Surrogate-model predictions

orthorhombic SrCO3(001) on a trigonal Se(10-10) substrate was studied in ML-predicted r2SCAN+rVV10, where its work of interfacial separation equals 0.33 J/m². the interface between Al(001) and La2SiO5(−101) was studied in ML-predicted r2SCAN+rVV10 (remark: this method failed a lab check: a work of adhesion's change between two substrates), where its work of separation (WoS) equals 0.94 J/m². orthorhombic TaB(010) on a TiSi2(021) [Cmcm] substrate was studied in ML-predicted r2SCAN+rVV10, where its work of interfacial separation equals 4.38 J/m². P63/mmc Mg(0001) on I4/mcm CoSn2(100) was studied in ML-predicted r2SCAN+rVV10, where its work of interfacial separation equals 1.51 J/m². Within ML-predicted r2SCAN+rVV10, the interface between Ni(001) and LaPO4(010) (remark: this method failed a lab check: a work of adhesion's change between two substrates) is found to have a work of separation (WoS) of 0.81 J/m². orthorhombic Cu2SnTe3(010) on a tetragonal Mo2B(101) substrate was studied in ML-predicted r2SCAN+rVV10, where its work of interfacial separation equals 2.33 J/m². Within ML-predicted r2SCAN+rVV10, rhombohedral Ni3Se2(01-12) on a hexagonal BN(0001) substrate (remark: this method failed a lab check: work of separation) is found to have a work of interfacial separation of 0.25 J/m². cubic LuIr2(110) on a cubic HgPo(110) substrate was studied in ML-predicted r2SCAN+rVV10, where its work of interfacial separation equals 2.66 J/m². tetragonal NbP(001) on an orthorhombic Ni2Si(100) substrate was studied in ML-predicted r2SCAN+rVV10, where its work of interfacial separation equals 4.33 J/m². cubic GaSb(111)A on an orthorhombic TlAgTe(001) substrate was studied in ML-predicted r2SCAN+rVV10, where its work of interfacial separation equals 0.65 J/m². Within ML-predicted r2SCAN+rVV10, Fe(110) on TaN(10−11) (ε-TaN structure) (remark: this method has passed no lab check, and failed one on pairs that react) is found to have a work of separation (WoS) of 3.74 J/m². TaN(10-10) [P-62m] on a tetragonal CoSn2(101) substrate was studied in ML-predicted r2SCAN+rVV10, where its work of interfacial separation equals 2.56 J/m². Within ML-predicted r2SCAN+rVV10, the interface between Pd(111) and TaN-terminated Ta2N(10−11) (remark: this method has passed no lab check, and failed one on pairs that react) is found to have a work of separation (WoS) of 3.74 J/m². Within ML-predicted r2SCAN+rVV10, P63/mmc Sr(10-11) on P63/mmc Ti(0001) is found to have a work of interfacial separation of 1.76 J/m². hexagonal ThIr5(11-21) on a hexagonal ZrTe(10-11) substrate was studied in ML-predicted r2SCAN+rVV10, where its work of interfacial separation equals 3.59 J/m². cubic VH2(110) on a tetragonal ZrAl3(001) substrate was studied in ML-predicted r2SCAN+rVV10, where its work of interfacial separation equals 2.75 J/m². Within ML-predicted r2SCAN+rVV10, the interface between In(101) and OsO2(110) (remark: this method has passed no lab check, and failed one on pairs that react) is found to have a work of separation (WoS) of 1.74 J/m². Within ML-predicted r2SCAN+rVV10, cubic ZrC(100) on a cubic PtIn2(111) substrate is found to have a work of interfacial separation of 1.37 J/m². orthorhombic Y3Ge4(001) on a rhombohedral Sb2Te3(0001) substrate was studied in ML-predicted r2SCAN+rVV10 (remark: this method failed a lab check: work of separation), where its work of interfacial separation equals 0.96 J/m². P63/mmc Ti3Al(0001) on R-3 NaBiO3(0001) was studied in ML-predicted r2SCAN+rVV10 (remark: this method failed a lab check: work of separation), where its work of interfacial separation equals 7.35 J/m². Fm-3m Rb2PtCl6(111) on R-3m KErS2(0001) was studied in ML-predicted r2SCAN+rVV10, where its work of interfacial separation equals 0.41 J/m². Within ML-predicted r2SCAN+rVV10, P6/mmm SrPd5(11-21) on R3m NiS(11-20) is found to have a work of interfacial separation of 2.08 J/m². orthorhombic AuSn4(001) on a cubic ScAl3(111) substrate was studied in ML-predicted r2SCAN+rVV10, where its work of interfacial separation equals 1.47 J/m². Within ML-predicted r2SCAN+rVV10, tetragonal Nb5Si3(110) on a tetragonal Hf3Ge2(100) substrate is found to have a work of interfacial separation of 4.07 J/m². orthorhombic ScGe2(010) on an orthorhombic BaZnF4(110) substrate was studied in ML-predicted r2SCAN+rVV10 (remark: this method failed a lab check: work of separation), where its work of interfacial separation equals 1.47 J/m². orthorhombic HfSi2(010) on a cubic Fe3Al(100) substrate was studied in ML-predicted r2SCAN+rVV10, where its work of interfacial separation equals 4.6 J/m². cubic LiZn(100) on a trigonal CaMg2N2(0001) substrate was studied in ML-predicted r2SCAN+rVV10 (remark: this method failed a lab check: work of separation), where its work of interfacial separation equals 1.09 J/m². P63/mmc NbSe2(0001) on Fm-3m YSb(100) was studied in ML-predicted r2SCAN+rVV10, where its work of interfacial separation equals 0.72 J/m². Within ML-predicted r2SCAN+rVV10, monoclinic Ni3Sn4(100) on a tetragonal Hf3Ge2(111) substrate is found to have a work of interfacial separation of 3.28 J/m². Within ML-predicted r2SCAN+rVV10, the interface between Pt(111) and rutile-structured SiO2(110) (remark: this method failed a lab check: a work of adhesion's change between two substrates) is found to have a work of separation (WoS) of 0.73 J/m². cubic BAs(110) on a tetragonal BaHCl(001) substrate was studied in ML-predicted r2SCAN+rVV10, where its work of interfacial separation equals 0.25 J/m². Within ML-predicted r2SCAN+rVV10, Fd-3m LaMg2(110) on F-43m ZnTe(110) (remark: this method failed a lab check: work of separation) is found to have a work of interfacial separation of 1.52 J/m².